Surrogate-model predictions

estimated HSE06 predicts that Cd substituting for Si paired with a vacancy left by a missing Si atom at nearest-neighbour distance in ZrSiO4 (I41/amd) has a binding energy (positive if they attract) (Cd_Si(+2) + v_Si(0) → Cd_Si–v_Si(+2)) of 1.86 eV. surrogate HSE06 predicts that a P atom occupying an As site beside Mg substituting for Ga in zinc-blende GaAs has a binding energy evaluated at the conduction band's bottom of 0.19 eV. ML-estimated HSE06 gives a nearest-neighbor pair of a Na_i interstitial and a vacant Si site in diamond cubic Si (Fd-3m) a binding energy (attraction positive) for v_Si(-2) + Na_i(+1) + e⁻ → v_Si–Na_i(-2) of 1.46 eV. estimated HSE06 predicts that a C_O substitution next to Nb replacing a Sn atom in rutile SnO2 has a binding energy evaluated at the valence band's top of -1.36 eV. ML-predicted HSE06 gives the 1NN complex of the B_Zn substitutional defect with P occupying one In site in InGaZnO4 (P2/m) (an ordered alloy) a binding energy (positive if they attract) (Fermi level at the conduction band's bottom) of 0.42 eV. ML-HSE06 predicts that a vacancy left by a missing O atom immediately neighbouring one Mn atom in an interstitial position in monoclinic HfO2 (P21/c) has a binding energy of the complex formed via v_O(+1) + Mn_i(0) → v_O–Mn_i(+1) of 1.3 eV. ML-predicted HSE06 gives Ti substituting for Si paired with substitutional Zn on the C site at nearest-neighbour distance in 4H-SiC a binding energy (positive if they attract) (Ti_Si(0) + Zn_C(+2) → Ti_Si–Zn_C(+2)) of 0.84 eV. estimated HSE06 predicts that Ca on Al's site next to interstitial Li in wurtzite AlN has a binding energy of the 0 complex of 0.86 eV.